Within ML-r²SCAN+rVV10 with HSE06 band edges, CuZn(110) on KCl(110) is found to have an electron Schottky barrier of 2.99 eV.

Within ML-r²SCAN+rVV10 with HSE06 band edges, Fe(110) on zinc blende-structured SiC(110) is found to have an electron Schottky barrier of 0.49 eV.

V(110) on KBr(110) was studied in ML-r²SCAN+rVV10 with HSE06 band edges, where its electron Schottky barrier equals 1.06 eV.

Within ML-r²SCAN+rVV10 with HSE06 band edges, Co(0001) on MgCO₃(101̄4) is found to have an electron Schottky barrier of 2.74 eV.

Within ML-r²SCAN+rVV10 with HSE06 band edges, Pd(111) on KCl(110) is found to have an electron Schottky barrier of 3.06 eV.

Within ML-r²SCAN+rVV10 with HSE06 band edges, Cd(0001) on CaZrO₃(001) is found to have an electron Schottky barrier of 1.79 eV.

TiN(001) on 4H-structured SiC(112̄0) was studied in ML-r²SCAN+rVV10 with HSE06 band edges, where its electron Schottky barrier equals 1.54 eV.

Within ML-r²SCAN+rVV10 with HSE06 band edges, Cu(001) on NaTaO3(010) (orthorhombic perovskite structure) is found to have an electron Schottky barrier of 0.40 eV.

Within ML-r²SCAN+rVV10 with HSE06 band edges, Ca(001) on ThO₂(111) is found to have an electron Schottky barrier of 1.08 eV.

Ru(0001) on KBr(001) (rock salt structure) was studied in ML-r²SCAN+rVV10 with HSE06 band edges, where its electron Schottky barrier equals 2.16 eV.

Within ML-r²SCAN+rVV10 with HSE06 band edges, AgMg(110) on ZrO2(100) (polar orthorhombic hafnia structure) is found to have an electron Schottky barrier of 1.00 eV.

Ir(001) on MgSiN₂(010) was studied in ML-r²SCAN+rVV10 with HSE06 band edges, where its electron Schottky barrier equals 3.26 eV.